ML-r2SCAN+rVV10 gives IrSe₆I₃ [P1, #1] (calculated at 300 K) a lattice thermal conductivity κ_l in the absence of isotopic disorder of 0.87 W m-1 K-1.